Within ML-r2SCAN, from the Fermi surface, Mg4Cu2Cd (R-3m) is found to have a ⟨ħω_p⟩ of 6.60 eV.
Within an ML model of the bands' velocities (r2SCAN, with PBEsol's spin-orbit correction), Sc12Ti3In2Rh4N8 (P4/nmm) is found to have a plasma energy ħω_p (r2SCAN) of 3.03 eV.